# Output of a DFT surrogate for known or invented materials (not first-principles results)

Formula; Symmetry; System; Functional; Remark; Result
CdN2Si; Pna2_1; silicon-site manganese; an ML model of the study of a defect (r2SCAN, against HSE06's band edges); further charges may be stable; defect's formation energy in mid-gap, under the growth that favours it 1.60 eV
HgHSbO4·H2O; Pbca; -; ML-r²SCAN; -; hole mass 6.6 m_e
CoSnTi; Pnma; -; ML-r²SCAN; -; plasma frequency 1.83 eV
crystalline Tc3Ag/a-Al2O3 interface; -; -; ML-r²SCAN; "a learned potential made the glass; this method failed a lab check"; effective work function 4.40 eV
Cu2Ga3NbO24P6; P1; -; ML-r2SCAN+U; -; electron effective mass 20.6 m_e
AsBrCl7FrMg; C2/c; -; ML-HSE06; -; estimated band gap 2.15 eV
Ge2O8SnSr3; P-3m1; -; ML-r²SCAN; -; shear modulus 33.4 GPa
Bi2DyIO4; P4/mmm; dysprosium-site magnesium; ML-HSE06; "further charges may be stable; 4f levels left out"; transition level above valence band (0/-1) 0.02 eV
Au; Fm-3m; V at infinite dilution; ML-r²SCAN; -; heat of solution from its element -0.27 eV
GaN–a-Be0.8Ti0.2O1.03N0.11 interface; -; -; ML-r2SCAN with hybrid band edges; "a learned potential made the glass; this method failed a lab check"; electron barrier 1.41 eV
ordered Rb0.4Li0.6Br; C2/m; -; ML-r2SCAN+rVV10; -; hole mass 2.18 m_e
Hf (0001)/monolayer SnO; -; -; ML-r2SCAN+rVV10; -; unrelaxed work of separation 1.58 J/m²